Machine-learning estimates for possibly hypothetical materials (not calculations).

Formula	Symmetry	Case	Method	Remark	Result
rubidium hafnium selenide (Rb2HfSe4)	Pbca	(010)-oriented surface	ML-r²SCAN+rVV10	-	surface energy 0.3 J/m²
Ge2 Nd4 S13 Sn2	P-3	-	ML-r²SCAN	4f levels left out	estimated band gap 1.4 eV
Cr(110) deposited on Si2N2O(010)	-	-	ML-r²SCAN+rVV10 with HSE06 band edges	-	electron barrier 3.8 eV
Mn-In-Rh compound MnInRh4	P2/m	-	ML-r²SCAN+rVV10	-	formation energy -0.3 eV per atom
barium magnesium oxide (Ba35MgO36)	P3m1	-	ML-r²SCAN	-	hole mass 2.3 m_e
Br3 K5 Mo2 O9 Rb4	P63/mcm	-	ML-HSE06	-	electronic permittivity 2.5
P6422 TaSi2(10-10) on F-43m LiAlSi(100)	-	-	ML-r²SCAN+rVV10 with HSE06 band edges	this method failed a lab check	electron barrier 0.2 eV
Si4MnGa3	P4/mmm	(110) surface	ML-r²SCAN	-	surface energy 0.8 J/m²
La-Zn-Al compound La2Zn3Al	Imm2	(100)-oriented surface	ML-r²SCAN	-	work function 3.4 eV
CaPdAl2O6	Cmmm	(131) surface	ML-r²SCAN+rVV10	-	ionization energy 6.1 eV
cubic InP(110) with a cubic TbMg(110) overlayer	-	-	ML-r²SCAN+rVV10 with HSE06 band edges	this method failed a lab check; 4f levels left out	electron barrier 0.2 eV
Li1 P1 S2	I-42d	-	ML-HSE06	without LO-TO splitting	highest zone-center phonon 516 cm⁻¹
Al6 Se3 Si1 Sn2	Cc	-	ML-r²SCAN	-	electronic permittivity by r2SCAN 10
Pt	-	V at infinite dilution	ML-r²SCAN	-	heat of solution from its element -2.6 eV
Y-Ni-Ag-Pb compound Y4NiAg3Pb4	P-43m	neutral Pb vacancy, lead chemical potential at its upper limit	ML-r²SCAN	-	formation energy 2.7 eV
Na2ZnSn	P63/mmc	-	ML-r²SCAN	-	bulk modulus 29 GPa
Ag2HgMnCl4	I-42m	-	ML-r²SCAN	-	electronic permittivity 4.1
(100) As1 Pd1 S1 surface	Pnma	-	ML-r²SCAN+rVV10	-	work function 5.3 eV
VCoPt2	P4/mmm	-	ML-r²SCAN	-	plasma frequency 4.2 eV
amorphous Hf68B32 oxide	-	-	ML-r²SCAN+rVV10	a learned potential made the glass	density 7.6 g/cm³
(112) Ge1 In3 surface	P-4m2	-	ML-r²SCAN	-	surface energy 0.5 J/m²
Zn8CdHgTe10	P4/n	-	ML-DD-r²SCANH with spin-orbit coupling	-	estimated band gap 1.8 eV
cubic LaN(100) covered by cubic Si(110)	-	-	ML-r²SCAN+rVV10	this method failed a lab check	work of separation 1.7 J/m²
silver gold sulfide (Ag3Au5S4)	R-3m	-	ML-r²SCAN	without LO-TO splitting	highest zone-center phonon 370 cm⁻¹
Ru host with Li solute at T = 800 K	-	-	ML-r²SCAN	-	free energy of segregation to grain boundaries -0.5 eV
NiFeGeO4	Imma	-	ML-r²SCAN+U	-	electron effective mass 0.4 electron masses
(102) Cs1 F1 I2 surface	P4/mmm	-	ML-r²SCAN+rVV10	-	surface energy 0.2 J/m²
B4 S7 Sr1	Pmn21	-	ML-r²SCAN	-	electron effective mass 0.7 electron masses
C2 N4 Ti3 W3	P63/mmc	-	ML-r²SCAN	-	plasma frequency 2.8 eV
AlCrF6	R-3	(0001) surface	ML-r²SCAN+U	-	surface energy 1.3 J/m²
lanthanum scandium oxide (La3ScO6)	Cmc21	-	ML-HSE06	-	electronic permittivity 3.8
a-Te0.67Si0.24Se0.09	-	-	ML-r²SCAN+rVV10	a learned potential made the glass	formation energy 0.0 eV/atom